Properties predicted by machine learning for known or invented materials (not calculations).

Within ML-DFT-HSE06, Ba2YTaO6 [C2/m] is found to have an ε_inf of 4.1.

Within ML-DFT-r2SCAN, ZnGaSbSe [R3m] is found to have an ε_inf of 10.

thallium iron vanadium selenide (TlFeVSe3) [P21/m, #11] was studied in ML-DFT-HSE06, where its ε_inf equals 11.

Within ML-DFT-HSE06, Cs4Na2CuPt2O8 [P42/mnm, #136] is found to have an ε_inf of 3.6.

Within ML-DFT-HSE06, CaCN2 [R-3c, #167] is found to have an ε_inf of 3.1.

Within ML-r2SCANh, gadolinium tantalum oxide (Gd7Ta3O18) [P-1, #2] is found to have an ε_inf of 4.2.

WPO4 [Pm] was studied in ML-DFT-HSE06, where its ε_inf equals 3.4.

Within ML-DFT-HSE06, AgSi3O2N4H3 [P-1, #2] is found to have an ε_inf of 3.1.